Surrogate-model predictions

| Compound | Theory | Remark | Ideal work of separation (W_sep) [J m⁻²] |
|---|---|---|---|
| P4/mbm Mo3B2(110) on P63/mmc La(0001) | estimated r2SCAN+rVV10 | - | 3.4 |
| scheelite-type CaZnF₄(112) with a hexagonal tantalum disilicide (101̄0) overlayer | estimated r2SCAN+rVV10 | this method failed a lab check: work of separation | 1.5 |